amorphous La15.5Ta9.3Si6.5Hf3.1O65.6; ML-r2SCAN+rVV10 (remark: a learned potential made the glass); density ρ 6.5 g cm⁻³
amorphous Hf83Y17 oxynitride with 51% N; ML-r2SCAN+rVV10 (remark: a learned potential made the glass); density ρ 9.2 g cm⁻³
amorphous Al27.6Ba15.5O56.9; ML-r2SCAN+rVV10 (remark: a learned potential made the glass); density ρ 4.1 g cm⁻³
amorphous Zn18.6Sn13.8Ge7.1O60.5; ML-r2SCAN+rVV10 (remark: a learned potential made the glass); density ρ 5.8 g cm⁻³
amorphous Hf–Zr–O–N (27.6 at.% Hf, 9.7 at.% Zr, 38.9 at.% O and 23.8 at.% N); ML-r2SCAN+rVV10 (remark: a learned potential made the glass); density ρ 8.8 g cm⁻³
amorphous Al71Fe17B12 oxide; ML-r2SCAN+rVV10 (remark: a learned potential made the glass); density ρ 3.4 g cm⁻³
amorphous Fe56Cr28B6Al10; ML-DFT (r2SCAN) (remark: a learned potential made the glass); density ρ 6.7 g cm⁻³
amorphous Ta68Ge32 oxide; ML-r2SCAN+rVV10 (remark: a learned potential made the glass); density ρ 6.4 g cm⁻³
amorphous Ge24Sb31Ta4Te41; ML-r2SCAN+rVV10 (remark: a learned potential made the glass); density ρ 5.8 g cm⁻³
amorphous W60B23Ta17; ML-DFT (r2SCAN) (remark: a learned potential made the glass); density ρ 16.6 g cm⁻³
amorphous Sn44Zn39Hf17 oxide; ML-r2SCAN+rVV10 (remark: a learned potential made the glass); density ρ 6.9 g cm⁻³
amorphous Zr34Te12Se54; ML-r2SCAN+rVV10 (remark: a learned potential made the glass); density ρ 5.3 g cm⁻³